ML estimates (not simulated directly)

| compound | symmetry | functional | magnetic moment [μB per atom] |
|---|---|---|---|
| Cu2ZnGeSe2Te2 | Pmn21 | ML-r²SCAN | 0.00 |
| C8Li8Br2SiN2S2 | C2/c | ML-r²SCAN+rVV10 | 0.00 |
| Cu3ZrO4 | P1 | ML-r²SCAN | 0.00 |
| YHf3ON3 | Pm-3m | ML-r²SCAN | 0.00 |
| CaIn2NiO5 | P31m | ML-r²SCAN+U | 0.00 |
| Mg3CdO2(NO3)(OH)3 | P2_1 | ML-r²SCAN+rVV10 | 0.00 |
| Ac2Pd5Ag | P4/mmm | ML-r²SCAN | 0.00 |
| Pt4NbCu3 | P4/mmm | ML-r²SCAN | 0.00 |
| SiTeSe | I2_12_12_1 | ML-r²SCAN+rVV10 | 0.00 |
| BaPdCl4 | I4/mcm | ML-PBE0 | 0.00 |
| Th3Co2C2 | I4/mmm | ML-r²SCAN | 0.00 |
| ordered HfRuSe0.75S0.25 | Cc | ML-r²SCAN+rVV10 | 0.00 |